Within ML-r2SCAN+rVV10, two-layer NbRhTe₄ (remark: this method failed a lab check) is found to have a W_sep of 0.367 J/m^2.